Mg8Al4Ag6Ge3Pd3 (No. 160) by ML-r²SCAN -> plasma frequency 5.16 eV
Y3AuGa12 (No. 123) by ML-r²SCAN, from the Fermi surface -> mean plasma frequency 5.14 eV
Ag2GaTe (No. 187) by ML-r²SCAN -> plasma frequency 5.28 eV
LiDyAu (P63mc) by ML-r²SCAN -> plasma frequency 3.63 eV
TiPt4Zn2Ga (No. 123) by ML-r²SCAN -> plasma frequency 5.16 eV
Y8FePt4Rh (I41/amd) by ML-r²SCAN -> plasma frequency 2.27 eV
TaNb14W (No. 65) by ML-r²SCAN -> plasma frequency 7.03 eV
MgZrNiRh (No. 216) by ML-r²SCAN -> plasma frequency 5.17 eV
YV6Sn4 (R-3m) by ML-r²SCAN -> plasma frequency 2.02 eV
Sc3Pd2Ga9 (No. 71) by ML-r²SCAN -> plasma frequency 3.43 eV
BaSr2Au2Ge2 (No. 166) by ML-r²SCAN+rVV10 -> plasma frequency 2.11 eV
Nd3AlCo2Sb6 (No. 166) by ML-r²SCAN -> plasma frequency 2.79 eV
Pt5Ru4Zn (P4/mmm) by ML-r²SCAN -> plasma frequency 5.80 eV
Ni2RuNb (No. 123) by ML-r²SCAN -> plasma frequency 4.27 eV
AuSe3S (P21/m) by ML-r²SCAN+rVV10 -> plasma frequency 1.77 eV
PtIn2Te (No. 5) by ML-r²SCAN+rVV10 -> plasma frequency 2.14 eV